README: all listed values are machine-learned estimates of what the stated method would give and should not be cited as calculations or measurements. Some random noise has been added.

If you need the binding energy for neutral pair from neutral constituents (positive means attraction) for a Co–C defect pair (Co$_{\mathrm{Ge}}$–C$_{\mathrm{Ge}}$) in zinc-blende Si$_{0.5}$Ge$_{0.5}$ (an ordered alloy), ML-estimated HSE06 gives about -0.1 eV.
For P on Si's site next to interstitial Fe in diamond cubic Si (Fd-3m), the ML-estimated HSE06 pairing energy for neutral defects (isolated defects minus complex) is 0.8 eV.
The ML-estimated HSE06 value of the incremental interstitial binding energy for an extra S atom between lattice sites added to a vacant site bordered by one Al in substitutional positions in diamond-cubic Ge (Fd-3m) (remark: all defects neutral) is about 3.76 eV.
In ML-estimated HSE06, the complex binding energy for neutral defects (positive = bound) associated with vanadium on the germanium site paired with zinc in an interstitial position in zinc blende SiGe (long-range-ordered alloy) is 1.5 eV.
In the case of Te on Si's site next to interstitial O in diamond cubic Si (Fd-3m), the binding energy (positive if they attract) (between neutral defects) from ML-estimated HSE06 is about 0.51 eV.
Density functional theory with ML-estimated HSE06 puts the pair binding energy (neutral pair from neutral constituents, positive = bound) for Re at the Ge position paired with Co at the Ge position in zinc-blende SiGe (F$\bar{4}$3m, ordered arrangement of the alloy atoms) at 0.7 eV.
In this work, the E_bind for neutral pair from neutral constituents (energy released on pairing) for a substitutional zinc atom paired with a substitutional nitrogen atom (Zn_Ge–N_Ge) in α-Ge at the ML-estimated HSE06 level is 1.7 eV.
Q: What is the ML-estimated HSE06 pairing energy (neutral defects, isolated defects minus complex) for the Zn–Co complex (Zn_i–Co_Si) in zinc-blende Si0.5Ge0.5 (alloy with ordered site occupancy)? A: 2.5 eV.
For Bi on Si's site next to interstitial Li in zinc-blende SiGe (F-43m, an ordered alloy), the pairing energy for neutral pair from neutral constituents (energy released on pairing) at the ML-estimated HSE06 level of theory is 0.17 eV.
With the ML-estimated HSE06 functional, the association energy (neutral defects, energy released on pairing) for the (B_Ge–B_Si) defect complex in zinc blende Si0.5Ge0.5 (F-43m, compositionally ordered alloy) works out to -0.2 eV.
